Estimated by a model fitted to DFT

| Crystal | Symmetry | System | Functional | Remark | Result |
|---|---|---|---|---|---|
| α-quartz GeO2 | P3121 | Li_Ge-V_O complex | surrogate HSE06 | shallow levels aren't counted | -2/-3 level below the conduction band minimum 0.77 eV |
| Al2O3 | - | interstitially diffusing Sn in the +2 charge state, θ-phase | ML-r2SCAN | - | rate-limiting migration barrier 1.23 eV |
| hafnon, HfSiO4 | - | interstitial Re atoms in charge state +3 | estimated r2SCAN | - | diffusion barrier 1.27 eV |
| In0.5Ga0.5As, with In and Ga in alternate (001) planes (the real alloy is mostly random) | - | Li on Ga's site next to interstitial F | estimated HSE06 | - | pair binding energy at total charge -1 1.17 eV |
| YF3 | Pnma | interstitial Sb atoms carrying total charge +3, orthorhombic | surrogate HSE06 | - | migration enthalpy 1.64 eV |
| zinc-blende InP | - | As atom occupying an In site paired with a Cd_In substitution | surrogate HSE06 | - | fixed-charge binding energy for As_In(0) + Cd_In(-1) → As_In–Cd_In(-1) 0.1 eV |
| InGaZnO4 | P2/m | Ge on Ga's site next to La on Ga's site, an ordered alloy | ML-predicted HSE06 | shallow levels aren't counted | transition level above valence band (+2/+1) 0.07 eV |
| wurtzite AlN | P63mc | nearest-neighbor pair of Mn replacing an Al atom and substitutional Ge on the Al sublattice | ML-estimated HSE06 | - | binding energy for E_F pinned at the valence band's top -1.1 eV |
| monoclinic ZrO2 | P21/c | F occupying one O site directly beside the Li interstitial | ML-predicted HSE06 | shallow levels aren't counted | E_C − ε(+1/0) 0.4 eV |
| Y3Al5O12 | Ia-3d | migration of interstitial Mo, garnet, charge +6 | surrogate HSE06 | - | kinetic barrier to long-range diffusion 2.12 eV |
| anatase TiO2 | - | rhenium in place of one titanium atom paired with sulfur replacing an oxygen atom | ML-estimated HSE06 | shallow levels aren't counted | transition level above valence band (+5/+3) 1.87 eV |
| α-quartz SiO2 | - | Sr_Si substitution beside an Al_Si substitution | ML-estimated HSE06 | shallow levels aren't counted | +1/0 thermodynamic level below the CBM 6.48 eV |
| zinc-blende ZnSe | - | Ge substituting for Zn adjacent to one Al atom in place of a host Zn atom | ML-HSE06 | shallow levels aren't counted | transition level above valence band (+3/+1) 1.03 eV |
| 4H-SiC | - | interstitially diffusing S, q = -2 | estimated r2SCAN | - | kinetic barrier to long-range diffusion 1.57 eV |
| m-HfO2 | - | Mo on Hf's site next to interstitial H | ML-estimated HSE06 | shallow levels aren't counted | 0/-1 thermodynamic level (from VBM) 4.1 eV |
| wurtzite BeO | - | boron in place of one beryllium atom next to boron at a beryllium site | ML-HSE06 | - | pair binding energy at total charge 0 1.85 eV |
| wurtzite ZnO | P63mc | substitutional Be on the Zn sublattice beside B in place of one Zn atom | estimated HSE06 | - | binding energy of the +1 complex 0.03 eV |
| rhombohedral LaAlO3 | R-3c | Cd_Al-Sb_Al complex | ML-predicted HSE06 | - | fixed-charge binding energy for Cd_Al(+1) + Sb_Al(+2) → Cd_Al–Sb_Al(+3) -0.1 eV |
| HfZrO4 | Pc | As atom occupying a Zr site paired with Li at a Zr site, an ordered alloy | estimated HSE06 | - | charge-neutral pair binding energy 3.44 eV |
| tungstenite (WS2) | P63/mmc | Mo occupying one W site immediately neighbouring S at an interstitial site | surrogate HSE06 | - | pair binding energy (Mo_W(0) + S_i(0) → Mo_W–S_i(0)) 0.17 eV |
| litharge-type SnO | - | complex of C in place of one O atom and substitutional Mo on the Sn sublattice | ML-predicted HSE06 | - | binding energy (Fermi level at the valence band's top) -0.02 eV |
| wurtzite GaN | P63mc | titanium in place of one gallium atom beside a Si_Ga substitution | surrogate HSE06 | - | energy released by the reaction Si_Ga(+1) + Ti_Ga(+1) → Si_Ga–Ti_Ga(+2) -0.43 eV |
| CdTe | - | interstitial Ru atoms [+3], zinc-blende | ML-predicted r2SCAN | - | hopping barrier for long-range diffusion 0.93 eV |
| h-BN | P63/mmc | one O atom in place of a host N atom and one Nb atom in place of a host B atom on neighbouring sites | estimated HSE06 | shallow levels aren't counted | (+3/+2) level measured from the valence band maximum 0.35 eV |